- InPF6 in R-3, F vacancy defect (Vac_F): ML-HSE06 (remark: further charges may be stable) E(0/1+) - E_VBM 1.88 eV
- GaScP2O8 in P1: ML-r²SCAN estimated band-gap energy 4.95 eV
- CuAu3(100) on a zinc diarsenide (100) substrate: ML-r²SCAN+rVV10 with HSE06 band edges (remark: this method failed a lab check) Φ_Bn 0.54 eV
- GaZn2LiS4 in I-42m: ML-r²SCAN electronic dielectric constant 5.01
- a-Si0.7Hf0.24B0.06O1.66N0.21: ML-r²SCAN with HSE06's shift (remark: a learned potential made the glass; this method failed a lab check) estimated Tauc gap energy E_T 5.35 eV
- Ni(Bi) alloy at 400 K: ML-r²SCAN grain-boundary segregation free energy ΔG_seg -1.16 eV
- CoAl(110) on Li2O(111) (antifluorite structure): ML-r²SCAN+rVV10 with HSE06 band edges Φ_Bn 5.33 eV
- PbGe0.75Ti0.25O3/PbGe0.25Ti0.75O3 interface grown on BaTiO3(001): an ML model of a dielectric-dependent hybrid with spin–orbit coupling (remark: this method failed a lab check) band offset VBM(PbTi0.25Ge0.75O3) − VBM(PbTi0.75Ge0.25O3) -0.14 eV
- Ca10As6O24Se in P-3, O vacancy defect (Vac_O): ML-DD-RSH-CAM (remark: further charges may be stable) E(0/1+) - E_VBM 2.55 eV
- W4CoFe10 in R32: ML-PBEsol with spin–orbit coupling electron-phonon resistivity at 300 K 55 μΩ-cm
- Ra2BeTe3 in Cc: ML-r²SCAN static ε_r 12.7
- ordered Cd0.5Mg0.5O in I-42d, (102) surface plane, from the bulk band edges: ML-HSE06 valence band maximum below the vacuum level 6.68 eV